formula, symmetry, system, method, remark, result
Sc2AgHg, P4/mmm, -, ML-DFT-r2SCAN, -, plasma frequency 4.6 eV
Pt2MnSe4, No. 227, missing Se atom, ML-r²SCAN with HSE06 band edges, further charges may be stable, ε(0/1-) − E_v 0.9 eV